Crystal & Space group & System & Functional & Result \\
\hline
Co3PtCu2 & P-3m1 & (10-11) surface & an ML model of the study of adsorption in HSE06 (starting from r2SCAN's structures) & hybrid-DFT (HSE06) adsorption energy for *H -0.58 eV \\
K2HfF6 & C2/c & (021) facet & an ML model of the study of adsorption in HSE06+D4 (starting from r2SCAN+rVV10's structures) & HSE06-D4 E_ad of H 2.02 eV \\